# Output of a DFT surrogate for possibly hypothetical materials (not calculations)

Compound & Space group & System & Theory & Result \\
\hline
As$_{2}$O$_{5}$ & No. 15 & - & ML-r²SCAN & isotopically pure average lattice thermal conductivity at 300 K (r2SCAN, BTE) 12.8 W/(m K) \\
BGeF$_{7}$ & No. 4 & at 300 K & ML-r²SCAN & κ$_{L}$ (isotopically pure) 1.17 W/(m K) \\